# Approximate values from a learned model for real and hypothetical materials

ML-DFT-r2SCAN gives MoAl/amorphous hafnium oxide (remark: a learned potential made the glass; this method failed a lab check) an effective work function of the metal on the dielectric of 3.6 eV.

ML-DFT-r2SCAN predicts that crystalline TaYN2/amorphous alumina (remark: a learned potential made the glass; this method failed a lab check) has an effective work function of the metal on the dielectric of 3.9 eV.

ML-DFT-r2SCAN predicts that ReRh/amorphous zirconia, with 7 O/nm² at the interface (remark: a learned potential made the glass; this method failed a lab check) has an effective work function of the metal on the dielectric of 5.4 eV.

ML-DFT-r2SCAN predicts that Ga3V/amorphous zirconia (remark: a learned potential made the glass; this method failed a lab check) has an effective work function of the metal on the dielectric of 4.0 eV.

ML-DFT-r2SCAN predicts that largely disordered CdPt/amorphous silica (remark: a learned potential made the glass; this method failed a lab check) has an effective work function of the metal on the dielectric of 4.2 eV.

ML-DFT-r2SCAN predicts that AuMn on amorphous ZrO2 (remark: a learned potential made the glass; this method failed a lab check) has an effective work function of the metal on the dielectric of 4.5 eV.

ML-DFT-r2SCAN predicts that Ni3Ru/amorphous zirconia (remark: a learned potential made the glass; this method failed a lab check) has an effective work function of the metal on the dielectric of 4.4 eV.

ML-DFT-r2SCAN gives bismuth/amorphous silica (remark: a learned potential made the glass; this method failed a lab check) an effective work function of the metal on the dielectric of 4.0 eV.

ML-DFT-r2SCAN gives largely disordered Zr3Ni/amorphous alumina, with 4.5 O/nm² at the interface (remark: a learned potential made the glass; this method failed a lab check) an effective work function of the metal on the dielectric of 3.5 eV.

ML-DFT-r2SCAN gives crystalline IrC/amorphous hafnium silicate, with 2 O/nm² at the interface (remark: a learned potential made the glass; this method failed a lab check) an effective work function of the metal on the dielectric of 5.3 eV.

ML-DFT-r2SCAN predicts that largely disordered LuZn on amorphous ZrO2 (remark: a learned potential made the glass; this method failed a lab check) has an effective work function of the metal on the dielectric of 3.5 eV.

ML-DFT-r2SCAN gives crystalline AgTa/amorphous alumina (remark: a learned potential made the glass; this method failed a lab check) an effective work function of the metal on the dielectric of 4.0 eV.

ML-DFT-r2SCAN gives Nb3Pt/amorphous hafnium oxide, with 2 O/nm² at the interface (remark: a learned potential made the glass; this method failed a lab check) an effective work function of the metal on the dielectric of 4.0 eV.

ML-DFT-r2SCAN predicts that TlAg on amorphous HfO2 (remark: a learned potential made the glass; this method failed a lab check) has an effective work function of the metal on the dielectric of 3.9 eV.

ML-DFT-r2SCAN gives InMg/amorphous hafnium oxide, with 4.5 O/nm² at the interface (remark: a learned potential made the glass; this method failed a lab check) an effective work function of the metal on the dielectric of 3.7 eV.

ML-DFT-r2SCAN predicts that WFe on amorphous Al2O3 (remark: a learned potential made the glass; this method failed a lab check) has an effective work function of the metal on the dielectric of 4.2 eV.